These calculated values have been blurred a little, so none is exact

Crystal  Space group  Case  Method  Remark  Result
4H-SiC  P63mc  Al on Si's site next to a vacancy of Si  approximate DFT-HSE06  Al_Si–v_Si(0) can rearrange into a lower defect; Al_Si–v_Si can rearrange into a lower defect; v_Si can rearrange into a lower defect  pairing energy (Al_Si^{0} + V_Si^{0} -> (Al_Si–V_Si)^{0}, positive = bound) 0.32 eV
alpha-SnO  P4/nmm  In on Sn's site next to Na on Sn's site  approximate DFT-HSE06  -  pairing energy (Fermi energy at the valence band edge, positive = bound) 0.36 eV
beta-N4Si3  -  Ti–vacancy defect pair (TiSi–VN)  approximate DFT-HSE06  -  pairing energy (Ti_Si^{0} + V_N^{1-} -> (Ti_Si–V_N)^{1-}, positive = bound) 2.07 eV
diamond-cubic Ge  Fd-3m, cubic  Sb–F defect pair (Sb_Ge–F_i)  approximate DFT-HSE06  -  pairing energy (Sb_Ge^{1+} + F_i^{1-} -> (Sb_Ge–F_i)^{0}, positive = bound) 0.5 eV
o-HfO2  Pca2_1, orthorhombic  N–N defect pair (NO–NO)  approximate DFT-HSE06  -  (2+/1+) thermodynamic transition level above the valence band edge 2.33 eV
hcp Ru  P6_3/mmc, hexagonal  Pd–vacancy pair moving on the Ru sublattice  approximate DFT-r2SCAN  -  3D migration barrier 2.36 eV
diamond cubic Si  -  Ge–Cl defect pair (Ge_Si–Cl_i)  approximate DFT-HSE06  -  pairing energy (Ge_Si^{0} + Cl_i^{1+} -> (Ge_Si–Cl_i)^{1+}, positive = bound) 0.35 eV
α-quartz SiO2  P3221  F on O's site next to N on O's site  approximate DFT-HSE06  F_O–N_O(0) has rearranged away from the named sites  pairing energy (F_O^{1+} + N_O^{1-} -> (F_O–N_O)^{0}, positive = bound) 3.14 eV